Properties predicted by machine learning.

- C4 Nb3 Sr1 (011̄8) (space group R3̄m): ML-BEEF-vdW, on RPBE's structures O adsorption energy (BEEF-vdW) -0.8 eV
- ordered K₀.₅Na₀.₅S (213̄1) (space group P6̄2m): ML-RPBE energy of nitrogen adsorption with the revised Perdew–Burke–Ernzerhof (RPBE) functional 1.9 eV
- ordered Zr₀.₄Ti₀.₆ (100) (space group Fdd2): an ML model of the study of adsorption in HSE06+D4 (starting from r²SCAN's structures) O* adsorption energy ΔE_ads (hybrid DFT, HSE06+D4) -3.7 eV
- Cu1 P2 Sr3 (112̄0) (space group P3m1): ML-RPBE energy of hydrogen adsorption with the revised Perdew–Burke–Ernzerhof (RPBE) functional -0.6 eV
- Mg1 Ni3 (111) (space group Pm3̄m): ML-RPBE energy of nitrogen adsorption with the revised Perdew–Burke–Ernzerhof (RPBE) functional -0.6 eV
- Ba2 Se4 V1 (001) (space group Pnma): an ML model of the study of adsorption in HSE06 (starting from r²SCAN's structures) H adsorption energy (HSE06) 0.2 eV
- Ga1 Os2 Zr1 (112) (space group I4/mmm): an ML model of the study of adsorption in HSE06+D4 (starting from r²SCAN's structures) Cl* adsorption energy ΔE_ads (hybrid DFT, HSE06+D4) -2.1 eV
- SiCd3Te4 (space group P-43m), (110) surface: ML-r2SCAN meta-GGA ΔE_N* (r2SCAN) 0.2 eV